SnS monolayer/CoSi$_2$ (111) interface by ML-r2SCAN+rVV10 with HSE06 band edges (remark: this method failed a lab check) → electron Schottky barrier 1.32 eV
MoSe$_2$ monolayer/HfN (100) interface by ML-r2SCAN+rVV10 with HSE06 band edges (remark: this method failed a lab check) → electron Schottky barrier 0.45 eV
ZrSe$_3$ monolayer/ZrC (100) interface by ML-r2SCAN+rVV10 with HSE06 band edges (remark: this method failed a lab check) → electron Schottky barrier 0.40 eV
monolayer arsenene on Ni(100) by ML-r2SCAN+rVV10 with HSE06 band edges (remark: this method failed a lab check) → electron Schottky barrier 0.92 eV
monolayer WS2 on NbSe2 by ML-r2SCAN+rVV10 with HSE06 band edges (remark: this method failed a lab check) → electron Schottky barrier 1.75 eV
ZrS$_3$ monolayer/PdBi$_2$ interface by ML-r2SCAN+rVV10 with HSE06 band edges (remark: this method failed a lab check) → electron Schottky barrier 0.06 eV
SnS$_2$ monolayer/Al (100) interface by ML-r2SCAN+rVV10 with HSE06 band edges (remark: this method failed a lab check) → electron Schottky barrier 0.71 eV
SnO monolayer/Ta$_2$Se interface by ML-r2SCAN+rVV10 with HSE06 band edges (remark: this method failed a lab check) → electron Schottky barrier 1.64 eV
SnS monolayer/Rh (111) interface by ML-r2SCAN+rVV10 with HSE06 band edges (remark: this method failed a lab check) → electron Schottky barrier 0.78 eV
monolayer ZrSe2 on V(110) by ML-r2SCAN+rVV10 with HSE06 band edges (remark: this method failed a lab check) → electron Schottky barrier 0.38 eV
monolayer PbI2 on Ta(110) by ML-r2SCAN+rVV10 with HSE06 band edges (remark: this method failed a lab check) → electron Schottky barrier 1.12 eV
monolayer WSe2 on Ti2CCl2 by ML-r2SCAN+rVV10 with HSE06 band edges (remark: this method failed a lab check) → electron Schottky barrier 1.25 eV
Bi$_2$Se$_3$ monolayer/Rh (110) interface by ML-r2SCAN+rVV10 with HSE06 band edges (remark: this method failed a lab check) → electron Schottky barrier -0.49 eV
GaS monolayer/Pt (110) interface by ML-r2SCAN+rVV10 with HSE06 band edges (remark: this method failed a lab check) → electron Schottky barrier 1.03 eV
BiOBr monolayer/Ta (111) interface by ML-r2SCAN+rVV10 with HSE06 band edges (remark: this method failed a lab check) → electron Schottky barrier -0.71 eV
InSe monolayer/TiSe$_2$ interface by ML-r2SCAN+rVV10 with HSE06 band edges (remark: this method failed a lab check) → electron Schottky barrier 1.34 eV